Estimates for ideal, clean interfaces

- Zr(0001) on TiAl-ended Ti3AlN(001) (antiperovskite structure): estimated r2SCAN+rVV10 (remark: this method has passed no lab check, and failed one on pairs that react) work of separation 3.48 J m⁻²